Surrogate-model predictions

[ML-estimated r2SCAN+rVV10] rhombohedral Sb (0001)/tetragonal Ti5Te4 (110) junction: ideal work of separation = 0.46 J/m2
[ML-estimated r2SCAN+rVV10] cubic TmAu (110)/cubic YAg (110) junction: ideal work of separation = 2.32 J/m2
[ML-estimated r2SCAN+rVV10] cubic Nb3Ge (111)/cubic LaMg3 (100) junction: ideal work of separation = 2.5 J/m2
[ML-estimated r2SCAN+rVV10] cubic Ni (111)/tetragonal ZnSnSb2 (110) junction (remark: this method failed a lab check: work of separation): ideal work of separation = 2.11 J/m2
[ML-estimated r2SCAN+rVV10] P-43m Cu3VS4(100) on I4/mmm K2HgO2(001): ideal work of separation = 0.83 J/m2
[ML-estimated r2SCAN+rVV10] cubic NaCl (100)/orthorhombic PdF4 (010) junction: ideal work of separation = 0.65 J/m2
[ML-estimated r2SCAN+rVV10] orthorhombic Bi2Al4O9 (001)/cubic TbN (100) junction: ideal work of separation = 0.98 J/m2
[ML-estimated r2SCAN+rVV10] orthorhombic TaB (111)/orthorhombic Pb2OClF (001) junction (remark: this method failed a lab check: work of separation): ideal work of separation = 1.31 J/m2
[ML-estimated r2SCAN+rVV10] rhombohedral Bi3Se4 (0001)/cubic GaN (110) junction (remark: this method failed a lab check: work of separation): ideal work of separation = 0.38 J/m2
[ML-estimated r2SCAN+rVV10] orthorhombic V2MoO8 (010)/cubic BeTe (110) junction: ideal work of separation = 1.15 J/m2
[ML-estimated r2SCAN+rVV10] tetragonal MoSi2 (101)/hexagonal Cd (10-10) junction: ideal work of separation = 1.72 J/m2
[ML-estimated r2SCAN+rVV10] R-3 CaPtF6(01-12) on I41/amd TiO2(101): ideal work of separation = 0.62 J/m2
[ML-estimated r2SCAN+rVV10] hexagonal MoTe2 (0001)/monoclinic BaBiO3 (111) junction: ideal work of separation = 0.33 J/m2
[ML-estimated r2SCAN+rVV10] hexagonal WB2 (0001)/orthorhombic PbBr2 (001) junction (remark: this method failed a lab check: work of separation): ideal work of separation = 1.61 J/m2
[ML-estimated r2SCAN+rVV10] Fd-3m Bi2Ir2O7(100) on P21/m Ta2Se3(10-1): ideal work of separation = 0.92 J/m2
[ML-estimated r2SCAN+rVV10] cubic Si (111)/monoclinic YTaO4 (010) junction: ideal work of separation = 1.21 J/m2